Machine-learning estimates, not calculations

formula  method  remark  result
cubic GaP(110) covered by orthorhombic CaBr₂(010)  surrogate r²SCAN+rVV10  -  ideal work of separation (W_sep) 0.3 J m-2
FeB-type ZrGe(110) covered by tetragonal FeNi(001)  surrogate r²SCAN+rVV10  -  ideal work of separation (W_sep) 3 J m-2
Hf(0001) on InTaO4(−111) (wolframite structure)  surrogate r²SCAN+rVV10  this method failed a lab check: a work of adhesion's change between two substrates  separation work 3.3 J m-2
I4/mmm In(110) on R-3m NaHoS2(10-11)  surrogate r²SCAN+rVV10  this method failed a lab check: work of separation  ideal work of separation (W_sep) 0.6 J m-2
R-3m LiPb(10-11) on P-3m1 Cs2PtC2(10-10)  surrogate r²SCAN+rVV10  this method failed a lab check: work of separation  ideal work of separation (W_sep) 0.4 J m-2
perovskite Ti₃AlC(111) covered by orthorhombic Ag₃Sn(100)  surrogate r²SCAN+rVV10  -  ideal work of separation (W_sep) 2.9 J m-2
orthorhombic V₂B₃(010) covered by hexagonal MnAs(101̄0)  surrogate r²SCAN+rVV10  -  ideal work of separation (W_sep) 2.9 J m-2
cubic LaCd(100) covered by orthorhombic Pd₃Te₂(010)  surrogate r²SCAN+rVV10  -  ideal work of separation (W_sep) 3.2 J m-2
Fd-3m HfMo2(111) on Fm-3m VH2(111)  surrogate r²SCAN+rVV10  -  ideal work of separation (W_sep) 4.4 J m-2
hexagonal Hf(0001) covered by hexagonal YGa₂(101̄1)  surrogate r²SCAN+rVV10  -  ideal work of separation (W_sep) 3.1 J m-2
hexagonal Nb₂GaC(0001) covered by cubic LaRu₂(110)  surrogate r²SCAN+rVV10  -  ideal work of separation (W_sep) 4.5 J m-2
tetragonal BaSrTi₂O₆(110) [perovskite (100)] covered by bcc Mo(110)  surrogate r²SCAN+rVV10  this method failed a lab check: work of separation  ideal work of separation (W_sep) 2.2 J m-2
orthorhombic ZrPtGe(001) covered by MoSi2-type TaNi₂(110)  surrogate r²SCAN+rVV10  -  ideal work of separation (W_sep) 4 J m-2
tetragonal Mo₂B(211) covered by tetragonal MnAl(001)  surrogate r²SCAN+rVV10  -  ideal work of separation (W_sep) 4.3 J m-2
Im-3m Cr(111) on Pm-3m ZrRu(110)  surrogate r²SCAN+rVV10  -  ideal work of separation (W_sep) 3.6 J m-2
P4/mmm CuAu(101) on I4/mcm SrS2(100)  surrogate r²SCAN+rVV10  this method failed a lab check: work of separation  ideal work of separation (W_sep) 1.2 J m-2